Estimates for ideal, clean interfaces

Crystal & Method & Remark & Ideal work of separation [J m⁻²] \\
\hline
orthorhombic SiS2(100) covered by palmierite-type Ba3V2O8(0001) & ML-predicted r2SCAN+rVV10 & - & 0.17 \\
tetragonal Cu2CdSiTe4(001) covered by orthorhombic Cs2P3(111) & ML-predicted r2SCAN+rVV10 & - & 0.42 \\
Pm-3m Ba3SnO(100) on Fd-3m Ti2C(100) & ML-predicted r2SCAN+rVV10 & - & 1.49 \\
trigonal AgScSe2(10-14) covered by tetragonal K2HgO2(001) & ML-predicted r2SCAN+rVV10 & - & 0.27 \\
cubic LaRu2(111) covered by cubic SrHg(111) & ML-predicted r2SCAN+rVV10 & - & 2.02 \\
I4/mmm Ba2SnO4(001) on Pn-3m SiC2N4(100) & ML-predicted r2SCAN+rVV10 & - & 0.62 \\
tetragonal RuIn3(101) covered by cubic PbS(110) & ML-predicted r2SCAN+rVV10 & - & 1.09 \\
cubic SrF2(111) covered by orthorhombic Cu2GeTe3(101) & ML-predicted r2SCAN+rVV10 & this method failed a lab check: work of separation & 0.3 \\
Fm-3m PtSn2(110) on Fm-3m Ir(100) & ML-predicted r2SCAN+rVV10 & - & 3.42 \\
hexagonal MgTe(10-10) covered by rhombohedral RbDyO2(10-14) & ML-predicted r2SCAN+rVV10 & - & 0.79 \\
TiN(001)/TaN-terminated Ta2N(10−11) (ε-Fe2N structure) interface & ML-predicted r2SCAN+rVV10 & this method has passed no lab check, and failed one on pairs that react & 1.82 \\
tetragonal YB4(110) covered by orthorhombic Nb2C(100) & ML-predicted r2SCAN+rVV10 & - & 3.69 \\